Within ML-r2SCAN+rVV10, the (001) surface of Ga2AsP (I-42d) (from the bulk band edges) is found to have a CBM depth below vacuum of 3.27 eV.
Within ML-HSE06, SrB₂S₄ (01-15) (R-3) (from the bulk band edges) is found to have a CBM depth below vacuum of 3.35 eV.
Ba₂PrSbO₆ (010) (P2₁/c) (from the bulk band edges) was studied in ML-r2SCAN (remark: 4f levels left out), where its CBM depth below vacuum equals 1.30 eV.
Ca₂Te₃Pt₂O₁₄ (010) (P-1) (from the bulk band edges) was studied in ML-r2SCAN, where its CBM depth below vacuum equals 4.69 eV.
Sr₂Mn₂Nb₃V₃O₂₁ (100) (P4/n) (from the bulk band edges) was studied in ML-HSE06, where its CBM depth below vacuum equals 5.28 eV.
chalcopyrite CdSiSb₂ (100) (from the bulk band edges) was studied in ML-HSE06, where its CBM depth below vacuum equals 3.83 eV.
Within ML-HSE06, CaW₂O₆ (10-1) (C2/m) (from the bulk band edges) is found to have a CBM depth below vacuum of 3.23 eV.
Ba₂YAlSe₅ (110) (Cmc2₁) (from the bulk band edges) was studied in ML-HSE06, where its CBM depth below vacuum equals 3.23 eV.
Within ML-r2SCAN+rVV10, VOBr₃ (100) (P2₁/c) (from the bulk band edges) is found to have a CBM depth below vacuum of 5.86 eV.
The (110) surface of GaSbSe3 (Pnma) (from the bulk band edges) was studied in ML-HSE06, where its CBM depth below vacuum equals 4.08 eV.
The (110) surface of Ba4TiP4 (P-43n) (from the bulk band edges) was studied in ML-r2SCAN+rVV10, where its CBM depth below vacuum equals 1.71 eV.
Within ML-HSE06, the (100) surface of Sr2ZnSi2O7 (P-421m) (from the bulk band edges) is found to have a CBM depth below vacuum of 2.09 eV.
Ba₂GdO₄ (101) (Pnma) (from the bulk band edges) was studied in ML-r2SCAN+U, where its CBM depth below vacuum equals 3.00 eV.
Within ML-HSE06, PbO (131) (Cmcm) (from the bulk band edges) is found to have a CBM depth below vacuum of 2.65 eV.
Within ML-HSE06, ordered In₀.₀₆₂₅Ga₀.₉₃₇₅As (01-13) (P3m1) (from the bulk band edges) is found to have a CBM depth below vacuum of 4.11 eV.
Within ML-HSE06, the (10-1) surface of KLi2(OH)3 (P21/m) (from the bulk band edges) is found to have a CBM depth below vacuum of -0.89 eV.